Machine-learning estimates, not calculations

Within ML-estimated HSE06 hybrid DFT, Fe on Al's site next to Re on Al's site in theta-Al2O3 [C2/m] is found to have an association energy (Fe<sub>Al</sub>′ + Re<sub>Al</sub><sup>×</sup> → (Fe<sub>Al</sub>–Re<sub>Al</sub>)′, positive = bound) of 0.47 eV.
Within surrogate HSE06 hybrid DFT, As on Si's site next to Y on Si's site in alpha-quartz SiO2 [P3221] is found to have an association energy (As<sub>Si</sub>′ + Y<sub>Si</sub>′ → (As<sub>Si</sub>–Y<sub>Si</sub>)′′, positive = bound) of -0.36 eV.
Within ML-predicted HSE06 hybrid DFT, hafnium-site magnesium complexed with hafnium-site scandium in HfSiO<sub>4</sub> (hafnium silicate) [#141] is found to have an association energy (neutral defects, positive = bound) of 0.66 eV.
Cerium-site magnesium complexed with an oxygen vacancy defect in fluorite cerium dioxide was studied in estimated HSE06 hybrid DFT, where its association energy (Mg<sub>Ce</sub><sup>×</sup> + Vac<sub>O</sub><sup>••</sup> → (Mg<sub>Ce</sub>–Vac<sub>O</sub>)<sup>••</sup>, positive = bound) equals 0.9 eV.
Hafnium-site scandium complexed with oxygen-site tellurium in ferroelectric orthorhombic hafnia was studied in ML-HSE06 hybrid DFT, where its association energy (Sc<sub>Hf</sub>′ + Te<sub>O</sub><sup>••••</sup> → (Sc<sub>Hf</sub>–Te<sub>O</sub>)<sup>•••</sup>, positive = bound) equals 1.58 eV.
Germanium-site antimony complexed with oxygen-site tellurium in argutite (germania) was studied in ML-HSE06 hybrid DFT, where its association energy (Sb<sub>Ge</sub><sup>•</sup> + Te<sub>O</sub><sup>•</sup> → (Sb<sub>Ge</sub>–Te<sub>O</sub>)<sup>••</sup>, positive = bound) equals -0.4 eV.
Gallium-site yttrium complexed with interstitial gallium in alpha-gallium nitride was studied in surrogate HSE06 hybrid DFT, where its association energy (Y<sub>Ga</sub><sup>×</sup> + Ga<sub>i</sub><sup>•</sup> → (Y<sub>Ga</sub>–Ga<sub>i</sub>)<sup>•</sup>, positive = bound) equals 0.36 eV.
Within estimated HSE06 hybrid DFT, substitutional tellurium complexed with hydrogen at an interstitial site in diamond (carbon) is found to have an association energy (Fermi level at the conduction band minimum, positive = bound) of 0.83 eV.
Zinc-site silver complexed with a zinc vacancy defect in wurtzite zinc oxide [#186] was studied in estimated HSE06 hybrid DFT, where its association energy (Fermi level in the middle of the gap, positive = bound) equals 0.43 eV.
Zinc-site calcium complexed with sulfur-site gallium in cubic zinc sulphide was studied in ML-HSE06 hybrid DFT, where its association energy (Ca<sub>Zn</sub><sup>×</sup> + Ga<sub>S</sub><sup>•••</sup> → (Ca<sub>Zn</sub>–Ga<sub>S</sub>)<sup>•••</sup>, positive = bound) equals 0.35 eV.
C on Al's site next to La on Al's site in wurtzite AlN [P63mc] was studied in ML-HSE06 hybrid DFT, where its association energy (neutral defects, positive = bound) equals 1.13 eV.
Within surrogate HSE06 hybrid DFT, Sb on Hf's site next to interstitial Co in HfZrO4 [Pc] (an ordered alloy) is found to have an association energy (Fermi level at the conduction band minimum, positive = bound) of 0.44 eV.
P on In's site next to interstitial F in InGaZnO4 [P2/m] (an ordered alloy) was studied in ML-estimated HSE06 hybrid DFT, where its association energy (Fermi level at the conduction band minimum, positive = bound) equals 0.72 eV.
Magnesium-site scandium complexed with oxygen-site tellurium in MgO (magnesium oxide) [#225] was studied in estimated HSE06 hybrid DFT, where its association energy (Sc<sub>Mg</sub><sup>•</sup> + Te<sub>O</sub><sup>×</sup> → (Sc<sub>Mg</sub>–Te<sub>O</sub>)<sup>•</sup>, positive = bound) equals 0.18 eV.
Fe on Ga's site next to Si on Ga's site in beta-Ga2O3 [C2/m] was studied in ML-estimated HSE06 hybrid DFT, where its association energy (Fe<sub>Ga</sub><sup>×</sup> + Si<sub>Ga</sub><sup>•</sup> → (Fe<sub>Ga</sub>–Si<sub>Ga</sub>)<sup>•</sup>, positive = bound) equals 0.02 eV.
Within surrogate HSE06 hybrid DFT, carbon-site gallium complexed with carbon-site nitrogen in 4H-silicon carbide is found to have an association energy (neutral defects, positive = bound) of 2.71 eV.